* Dy3ErPu4I24 (P21): ML-r2SCAN+rVV10 mean electron mass 22.4 m_e
* KSn$_{3}$Sb$_{3}$ (potassium tin antimonide) (Pnma): ML-r2SCAN meta-GGA electronic permittivity by r2SCAN 14.9
* C2/m Ni3Sn4(20-1) on Pca21 Bi2MoO6(100): ML-r2SCAN+rVV10 (remark: this method failed a lab check) work of separation 0.96 J/m²
* SiO2(10-10) [P3_221]/RbLaS2(0001) [R-3m] heterointerface, lattice match 2: ML-r2SCAN+rVV10 with HSE06 band edges valence offset (film less substrate) -5.17 eV
* Sc$_{2}$TeS$_{2}$ (Immm): ML-r2SCAN+rVV10 hole mass 0.39 m_e
* Ti2GaO (P63/mmc): ML-r2SCAN meta-GGA mean linear thermal expansion at 300 K 9.8 ppm/K
* monolayer MoSi$_{2}$N$_{4}$ supported on Cr(100): ML-r2SCAN+rVV10 unrelaxed work of separation 1.27 J/m²
* ZnIn$_{2}$ZrN$_{4}$ (zinc indium zirconium nitride) (Pc), (010) surface plane: ML-r2SCAN+rVV10 ionization energy 5.03 eV
* RbZn$_{2}$(BO$_{3}$)Cl$_{2}$ (R32), (01$\bar{1}$5) surface plane: ML-r2SCAN+rVV10 ionization energy 6.46 eV
* CuLaSe$_{2}$ (copper lanthanum selenide) (I$\bar{4}$2d), (110) surface plane: ML-r2SCAN+rVV10 ionization energy 4.71 eV
* Ir(111) on CaO(001) (rock salt structure): ML-r2SCAN+rVV10 with HSE06 band edges electron barrier 3.26 eV
* Be$_{5}$Ga$_{6}$SnSe$_{9}$S$_{6}$ (P31m): ML-r2SCAN meta-GGA electronic permittivity by r2SCAN 6.90
* SrHfO3 (Pnma), F on O's site, in the growth that favours it most: ML-r2SCAN with HSE06 band edges (remark: further charges may be stable) formation energy with Fermi level in mid gap -1.15 eV
* Mn (manganese metal) (R$\bar{3}$m), isolated Pd impurity: ML-r2SCAN+rVV10 heat of solution from its element -0.65 eV
* RhRu3 (Pm-3m), (110) surface: ML-r2SCAN meta-GGA adsorption energy of N by r2SCAN -1.10 eV
* Ti-V-Os compound TiV$_{2}$Os$_{5}$ (Cmmm): ML-r2SCAN meta-GGA estimated band gap 0.00 eV
* Al$_{15}$C$_{8}$BiS$_{8}$ (C2), (101) surface plane: ML-RPBE adsorption energy of CO by RPBE -1.16 eV
* La-Pd-Au compound LaPdAu$_{2}$ (Cmmm), paired Au-on-Pd and Pd-on-Au antisites, charge: 0: ML-r2SCAN meta-GGA energy to exchange two nearby atoms 0.20 eV
* GaAs/AlAsSb (37.5% Sb) heterojunction, coherently strained to (001)-oriented GaAs: ML-HSE06 + spin-orbit coupling (remark: this method failed a lab check) hole barrier from the first layer into the second -0.14 eV
* In0.1875Al0.8125Sb/In0.25Al0.75As0.4375Sb0.5625 on In0.1875Al0.8125Sb(001): ML-HSE06 + spin-orbit coupling (remark: this method failed a lab check) electron barrier from the first layer into the second -0.37 eV
* Sr7MgBe13As14 (P3): ML-r2SCANh electronic permittivity 8.4
* Mg-Ag-Ga compound MgAg$_{14}$Ga (Amm2), (100) surface plane: ML-r2SCAN meta-GGA surface energy 0.93 J/m2
* I4/mmm Pt2Si(100) on Pm-3n V3Sb(100): ML-r2SCAN+rVV10 (remark: this method failed a lab check) work of separation 3.63 J/m²
* Sr-Zn-Al compound SrZn$_{2}$Al (Pmmn), (001) surface plane: ML-r2SCAN meta-GGA work function 2.31 eV